Estimates, from a fitted model

# ML-estimated enthalpy of formation [eV/atom]; ML-estimated average atomic volume [Å³]; ML-estimated Debye temperature Θ_D [K]
Cs7S12 is -1.0 35 140
CsO3 is -0.68 21 150
OsGa is -0.13 13.9 340
RbCeF4 is -4.0 17.1 290
Li3Ge2Cl3O13 is -1.0 12.9 370
Ca2YCo3O7 is -2.4 11.6 440
AgPF6 is -2.4 13.8 190
LuIn2 is -0.49 24 200